# Learned estimates of DFT results for known or invented materials (not calculations)

SrTe(100) (Fm3̄m)/CuBSe₂(110) (I4̄2d)
functional: ML-r2SCAN+rVV10
remark: this method failed a lab check
work of separation: 0.27 J/m²

NiSi(111) (Pnma)/SrGa₄O₇(110) (C2/c), coincidence cell 2
functional: ML-r2SCAN+rVV10
remark: this method failed a lab check
work of separation: 2.04 J/m²

Ni(100) (Fm3̄m)/Nb₂B₃(111) (Cmcm), coincidence cell 2
functional: ML-r2SCAN+rVV10
remark: this method failed a lab check
work of separation: 4.61 J/m²

Ca₂Ga₂O₅(010) (Ima2)/Fe(100) (Im3̄m)
functional: ML-r2SCAN+rVV10
remark: this method failed a lab check
work of separation: 2.03 J/m²

KAlF₄(001) (P4/mbm)/CuInSe₂(110) (I4̄2d)
functional: ML-r2SCAN+rVV10
remark: this method failed a lab check
work of separation: 0.12 J/m²

RuAl(100) (Pm3̄m)/Cu(110) (Fm3̄m), coincidence cell 2
functional: ML-r2SCAN+rVV10
remark: this method failed a lab check
work of separation: 4.50 J/m²

SrNb₂O₆(101) (P2₁/c)/SrO(100) (Fm3̄m), coincidence cell 2
functional: ML-r2SCAN+rVV10
remark: this method failed a lab check
work of separation: 0.99 J/m²

B₁₃C₂(011̄2) (R3̄m)/CdCN₂(112̄0) (R3̄m)
functional: ML-r2SCAN+rVV10
remark: this method failed a lab check
work of separation: 2.32 J/m²

Sr₄P₂O(001) (I4/mmm)/AlInN₂(010) (Pmc2₁) [wurtzite (10-10)]
functional: ML-r2SCAN+rVV10
remark: this method failed a lab check
work of separation: 1.41 J/m²

In(101) (I4/mmm)/Ag₂SiS₃(001) (P2₁/c)
functional: ML-r2SCAN+rVV10
remark: this method failed a lab check
work of separation: 0.64 J/m²

Sc₂S₃(001) (Fddd)/ThS₂(011) (Pnma)
functional: ML-r2SCAN+rVV10
remark: this method failed a lab check
work of separation: 0.85 J/m²

Pnna GeAsSe(001) on F-43m AlSb(100)
functional: ML-r2SCAN+rVV10
remark: this method failed a lab check
work of separation: 0.40 J/m²

MoP(0001) (P6̄m2)/RbLuS₂(0001) (R3̄m)
functional: ML-r2SCAN+rVV10
remark: this method failed a lab check
work of separation: 0.40 J/m²

CuTe(001) (Pmmn)/Ag₂BaS₂(0001) (P3̄m1)
functional: ML-r2SCAN+rVV10
remark: this method failed a lab check
work of separation: 0.49 J/m²

MoO₂(101̄) (P2₁/c)/Bi₄Se₃(0001) (R3̄m)
functional: ML-r2SCAN+rVV10
remark: this method failed a lab check
work of separation: 0.35 J/m²

PaAs(100) (Fm3̄m)/BaZrO₃(100) (Pm3̄m)
functional: ML-r2SCAN+rVV10
remark: this method failed a lab check
work of separation: 1.65 J/m²

TaN(100) (Fm3̄m)/TaS₂(0001) (P6₃/mmc)
functional: ML-r2SCAN+rVV10
remark: this method failed a lab check
work of separation: 1.94 J/m²

WN(101̄0) (P6̄m2)/LaBO₃(011) (Pnma)
functional: ML-r2SCAN+rVV10
remark: this method failed a lab check
work of separation: 0.66 J/m²

Li₃P(101̄0) (P6₃/mmc)/RbSmO₂(101̄4) (R3̄m), coincidence cell 2
functional: ML-r2SCAN+rVV10
remark: this method failed a lab check
work of separation: 0.77 J/m²

Co(111) (Fm3̄m)/Cu₃AsS₄(110) (Pmn2₁)
functional: ML-r2SCAN+rVV10
remark: this method failed a lab check
work of separation: 2.02 J/m²

Sr₃SnO(110) (Pm3̄m)/CaO(100) (Fm3̄m)
functional: ML-r2SCAN+rVV10
remark: this method failed a lab check
work of separation: 0.45 J/m²

P6/mmm FeSn(10-10) on C2/m BaBiO3(010)
functional: ML-r2SCAN+rVV10
remark: this method failed a lab check
work of separation: 1.99 J/m²

LiF(100) (Fm3̄m)/Na₃AgO₂(001) (Ibam)
functional: ML-r2SCAN+rVV10
remark: this method failed a lab check
work of separation: 0.49 J/m²

Sr₂Si(001) (Pnma)/SnO(001) (P4/nmm)
functional: ML-r2SCAN+rVV10
remark: this method failed a lab check
work of separation: 0.48 J/m²